Machine-learning estimates, not calculations

ML-estimated HSE06 run on beta-gallium sesquioxide (C2/m), F-Mn pair (F_O–Mn_i) finished: Eb for (F_O-Mn_i)^{+1} from F_O^{+1} + Mn_i^{0} (positive = bound) = 0.08 eV
ML-HSE06 run on C (Fd-3m), Cl on C's site next to N on C's site finished: Eb for neutral pair from neutral constituents (positive = bound) = 3.9 eV